# ML estimates

ML-r2SCAN+rVV10 run on Fm-3m Cu(111) on F-43m GaAs(111)B, fit 3 (remark: this method failed a lab check) finished: work of interfacial separation = 1.94 J/m2
ML-r2SCAN+rVV10 run on Ta₂GaC(0001) [P6₃/mmc]/ThSe(100) [Fm-3m] interface (remark: this method failed a lab check) finished: work of interfacial separation = 2.49 J/m2
ML-r2SCAN+rVV10 run on Nb₃Ge(100) [Pm-3n]/LiC(011) [Immm] interface (remark: this method failed a lab check) finished: work of interfacial separation = 1.65 J/m2
ML-r2SCAN+rVV10 run on Pnma PtGe(101) on I4/mmm Ba2SnO4(001) (remark: this method failed a lab check) finished: work of interfacial separation = 0.98 J/m2
ML-r2SCAN+rVV10 run on Rb₂Se₃(010) [Cmc2₁]/SrZrO₃(100) [Pm-3m] interface, coincidence cell 3 (remark: this method failed a lab check) finished: work of interfacial separation = 0.75 J/m2
ML-r2SCAN+rVV10 run on VFeSb(110) [F-43m]/LaRhO₃(100) [Pnma] interface, coincidence cell 2 (remark: this method failed a lab check) finished: work of interfacial separation = 3.35 J/m2
ML-r2SCAN+rVV10 run on Pm-3m Ni3Si(111) on R3m SnSe(11-20), fit 2 (remark: this method failed a lab check) finished: work of interfacial separation = 1.62 J/m2
ML-r2SCAN+rVV10 run on Fd-3m Ti2C(100) on Pm-3m BaZrO3(100) (remark: this method failed a lab check) finished: work of interfacial separation = 3.06 J/m2
ML-r2SCAN+rVV10 run on As(0001) [R-3m]/MgTe₂(100) [Pa-3] interface (remark: this method failed a lab check) finished: work of interfacial separation = 0.26 J/m2
ML-r2SCAN+rVV10 run on I4/mmm La2BiO2(103) on P42/mnm SnO2(110) (remark: this method failed a lab check) finished: work of interfacial separation = 1.60 J/m2
ML-r2SCAN+rVV10 run on I41/amd Sn(110) on Fm-3m HgF2(111) (remark: this method failed a lab check) finished: work of interfacial separation = 1.40 J/m2
ML-r2SCAN+rVV10 run on VTc(110) [Pm-3m]/Ba₂ZnN₂(001) [I4/mmm] interface (remark: this method failed a lab check) finished: work of interfacial separation = 1.29 J/m2
ML-r2SCAN+rVV10 run on Pm-3m ScRh3(111) on P63/mmc MoSe2(0001) (remark: this method failed a lab check) finished: work of interfacial separation = 1.41 J/m2
ML-r2SCAN+rVV10 run on AgTaF₆(001) [P4₂/mcm]/WSe₂(0001) [P6₃/mmc] interface (remark: this method failed a lab check) finished: work of interfacial separation = 0.32 J/m2
ML-r2SCAN+rVV10 run on MgI₂(01-11) [P-3m1]/ThSiO₄(100) [I4₁/amd] interface, coincidence cell 2 (remark: this method failed a lab check) finished: work of interfacial separation = 0.75 J/m2
ML-r2SCAN+rVV10 run on AgAlS₂(101) [I-42d]/W(110) [Im-3m] interface (remark: this method failed a lab check) finished: work of interfacial separation = 2.27 J/m2
ML-r2SCAN+rVV10 run on I4/mmm In(110) on P21/c Pt5Se4(001), fit 2 (remark: this method failed a lab check) finished: work of interfacial separation = 1.37 J/m2
ML-r2SCAN+rVV10 run on ZrN(100) [Fm-3m]/La₂O₂Te(101) [I4/mmm] interface (remark: this method failed a lab check) finished: work of interfacial separation = 0.84 J/m2
ML-r2SCAN+rVV10 run on CdCN₂(01-12) [R-3m]/Rb₂PtS₂(001) [Immm] interface (remark: this method failed a lab check) finished: work of interfacial separation = 0.39 J/m2
ML-r2SCAN+rVV10 run on I-42d CuInSe2(101) on P4/mmm CaIn4O6(001) (remark: this method failed a lab check) finished: work of interfacial separation = 0.85 J/m2
ML-r2SCAN+rVV10 run on Te₃SeO₈(001) [P-1]/FePt(100) [P4/mmm] interface (remark: this method failed a lab check) finished: work of interfacial separation = 1.65 J/m2
ML-r2SCAN+rVV10 run on F-43m ZnTe(110) on Cmc21 SrBi2Ta2O9(100) (remark: this method failed a lab check) finished: work of interfacial separation = 0.65 J/m2
ML-r2SCAN+rVV10 run on CuTe(001) [Pmmn]/NdSb(100) [Fm-3m] interface (remark: this method failed a lab check) finished: work of interfacial separation = 0.45 J/m2
ML-r2SCAN+rVV10 run on SiGe(110) [F-43m]/TaAs(001) [I4₁md] interface (remark: this method failed a lab check) finished: work of interfacial separation = 3.74 J/m2
ML-r2SCAN+rVV10 run on Sr₃Sn₂O₇(100) [Cmcm]/ZnSnP₂(100) [I-42d] interface, coincidence cell 2 (remark: this method failed a lab check) finished: work of interfacial separation = 0.66 J/m2
ML-r2SCAN+rVV10 run on MgAl₂O₄(100) [Fd-3m]/BaAgP(10-10) [P6₃/mmc] interface (remark: this method failed a lab check) finished: work of interfacial separation = 1.28 J/m2
ML-r2SCAN+rVV10 run on ZnWO₄(110) [P2/c]/InTe(111) [Fm-3m] interface (remark: this method failed a lab check) finished: work of interfacial separation = 0.54 J/m2
ML-r2SCAN+rVV10 run on VN(100) [Fm-3m]/TiS₂(0001) [P-3m1] interface (remark: this method failed a lab check) finished: work of interfacial separation = 1.01 J/m2
ML-r2SCAN+rVV10 run on TiTc(100) [Pm-3m]/Tm(10-10) [P6₃/mmc] interface, coincidence cell 3 (remark: this method failed a lab check) finished: work of interfacial separation = 4.02 J/m2
ML-r2SCAN+rVV10 run on In(110) [I4/mmm]/CuCrO₂(01-12) [R-3m] interface (remark: this method failed a lab check) finished: work of interfacial separation = 0.81 J/m2
ML-r2SCAN+rVV10 run on SrCN₂(01-12) [R-3m]/HfS₃(001) [P2₁/m] interface (remark: this method failed a lab check) finished: work of interfacial separation = 0.29 J/m2
ML-r2SCAN+rVV10 run on NiS(11-20) [R3m]/BN(0001) [P6₃/mmc] interface (remark: this method failed a lab check) finished: work of interfacial separation = 0.28 J/m2